Machine-learning estimates, not calculations

With ML-r2SCAN+rVV10, we obtain for monoclinic titanium monoxide (20$\bar{1}$)/cubic germanium telluride (100) (remark: this method failed a lab check: work of separation) a work of separation of 1.7 J/m².
With ML-r2SCAN+rVV10, we obtain for monoclinic zirconium tritelluride (10$\bar{1}$)/antifluorite diiridium phosphide (110) a work of separation of 1.9 J/m².
With ML-r2SCAN+rVV10, we obtain for rock-salt protactinium nitride (111)/cubic beryllium sulfide (111)B (remark: this method failed a lab check: work of separation) a work of separation of 2.2 J/m².
Calculations on tantalum nitride (10$\bar{1}$0) [P$\bar{6}$m2]/cubic MgPd (110) with ML-r2SCAN+rVV10 yield a work of separation of 1.8 J/m².
With ML-r2SCAN+rVV10, we obtain for cubic MgPd (111)/tetragonal PdHg (110) a work of separation of 2.4 J/m².
Calculations on the Al$_2$SiO$_5$ (001) (andalusite type)–barium (110) interface with ML-r2SCAN+rVV10 (remark: this method failed a lab check: a work of adhesion's change between two substrates) yield a work of separation of 1.4 J/m².
Calculations on tetragonal CuAu (001)/tetragonal BST50 (110) [perovskite (100)] with ML-r2SCAN+rVV10 (remark: this method failed a lab check: work of separation) yield a work of separation of 2.2 J/m².
Calculations on CuZn(110) on GeO2(110) (rutile structure) with ML-r2SCAN+rVV10 (remark: this method failed a lab check: a work of adhesion's change between two substrates) yield a work of separation of 1.1 J/m².